Machine-learning estimates, not calculations

P63/mmc Ti2GaC(10-10) on P42/mnm Ti2N(110)
functional: surrogate r2SCAN+rVV10
work of separation W_sep: 3.58 J m⁻²

Fd-3m Ge(100) on Pm-3m SrTiO3(110)
functional: surrogate r2SCAN+rVV10
work of separation W_sep: 1.15 J m⁻²

Pnma Co2Si(001) on P4/mmm FePt(100)
functional: surrogate r2SCAN+rVV10
work of separation W_sep: 5.21 J m⁻²

Im-3m Mo(110)/Fd-3m LaRh2(111)
functional: surrogate r2SCAN+rVV10
work of separation W_sep: 3.2 J m⁻²

P63/mmc Ta2AlC(0001)/I41/a CaWO4(001)
functional: surrogate r2SCAN+rVV10
remark: this method failed a lab check: work of separation
work of separation W_sep: 2.1 J m⁻²

Pm-3m PbTiO3(100) on I4/mmm K2HgO2(001)
functional: surrogate r2SCAN+rVV10
work of separation W_sep: 1.8 J m⁻²

P4/mmm CuAu(110) on Pnnm CuSe2(001)
functional: surrogate r2SCAN+rVV10
work of separation W_sep: 1.5 J m⁻²

Pm-3m VTc(110) on P-31m Ta2N(10-10)
functional: surrogate r2SCAN+rVV10
work of separation W_sep: 4.46 J m⁻²